* N<sub>6</sub>Pm<sub>3</sub>V<sub>2</sub>(103) surface [I4/mmm, tetragonal]: ML-r²SCAN work function Φ 3.16 eV